Estimates for ideal, clean interfaces

K(110)/orthorhombic perovskite-type YAlO₃(010) interface by ML-predicted r2SCAN+rVV10 (remark: this method failed a lab check: a work of adhesion's change between two substrates) => work of separation 1.48 J/m²
cubic LaSb(100)/cubic ScN(100) interface by ML-predicted r2SCAN+rVV10 (remark: this method failed a lab check: work of separation) => work of separation 0.85 J/m²
Cmcm TaB(111) on Pm-3m Ba3SnO(100) by ML-predicted r2SCAN+rVV10 => work of separation 1.72 J/m²
bcc Ta(100)/rhombohedral NaBiO₃(0001) interface by ML-predicted r2SCAN+rVV10 (remark: this method failed a lab check: work of separation) => work of separation 6.72 J/m²
rhombohedral B₁₃C₂(0001)/orthorhombic Si₂CN₄(100) interface by ML-predicted r2SCAN+rVV10 (remark: this method failed a lab check: work of separation) => work of separation 2.64 J/m²
tetragonal Sr₂TiO₄(001)/tetragonal K₂PdCl₄(111) interface by ML-predicted r2SCAN+rVV10 => work of separation 0.31 J/m²
rock-salt ThSe(100)/hexagonal GaS(0001) interface by ML-predicted r2SCAN+rVV10 (remark: this method failed a lab check: work of separation) => work of separation 0.58 J/m²
cubic ScPt₃(100)/monoclinic CuAl(101̄) interface by ML-predicted r2SCAN+rVV10 => work of separation 4.41 J/m²
P-6m2 NbN(10-12) on P63/mmc Tl(0001) by ML-predicted r2SCAN+rVV10 => work of separation 2.16 J/m²
fcc Th(110)/orthorhombic GeSe(100) interface by ML-predicted r2SCAN+rVV10 (remark: this method failed a lab check: work of separation) => work of separation 2.48 J/m²
orthorhombic YGe₃(010)/cubic BP(100) interface by ML-predicted r2SCAN+rVV10 (remark: this method failed a lab check: work of separation) => work of separation 2.43 J/m²
β-K₂SO₄(100)/cubic NaCl(110) interface by ML-predicted r2SCAN+rVV10 => work of separation 0.39 J/m²
Ag(001)/scheelite-type LiYF₄(112) interface by ML-predicted r2SCAN+rVV10 (remark: this method failed a lab check: a work of adhesion's change between two substrates) => work of separation 0.38 J/m²
orthorhombic NiSi(001)/cubic CuBr(110) interface by ML-predicted r2SCAN+rVV10 (remark: this method failed a lab check: work of separation) => work of separation 1.25 J/m²
β-Ta₂N(101̄0)/tetragonal ZnP₂(001) interface by ML-predicted r2SCAN+rVV10 (remark: this method failed a lab check: work of separation) => work of separation 2.31 J/m²
bcc V(110)/tetragonal Ti₂N(110) interface by ML-predicted r2SCAN+rVV10 => work of separation 3.9 J/m²
cubic Ir(111)/cubic Na₂S(110) interface by ML-predicted r2SCAN+rVV10 (remark: this method failed a lab check: work of separation) => work of separation 1.31 J/m²
orthorhombic CoB(001)/TaN(112̄0) [P6̄m2] interface by ML-predicted r2SCAN+rVV10 => work of separation 4.34 J/m²
CuAu(101) on ScB2(10−11) (aluminium diboride structure) by ML-predicted r2SCAN+rVV10 (remark: this method has passed no lab check, and failed one on pairs that react) => work of separation 2.97 J/m²
hexagonal TaSi₂(101̄0)/MAX-phase Zr₂InN(101̄0) interface by ML-predicted r2SCAN+rVV10 => work of separation 2.77 J/m²
β-Mo₂N(001)/rhombohedral CuAlO₂(112̄0) interface by ML-predicted r2SCAN+rVV10 (remark: this method failed a lab check: work of separation) => work of separation 1.78 J/m²
orthorhombic AlGaN₂(100) [wurtzite (11-20)]/hexagonal CaP(101̄0) interface by ML-predicted r2SCAN+rVV10 => work of separation 1.56 J/m²
orthorhombic AuSn₄(010)/tetragonal BaAu₂O₄(100) interface by ML-predicted r2SCAN+rVV10 (remark: this method failed a lab check: work of separation) => work of separation 2.09 J/m²
orthorhombic ZrPtGe(100)/tetragonal FePt(001) interface by ML-predicted r2SCAN+rVV10 => work of separation 4.65 J/m²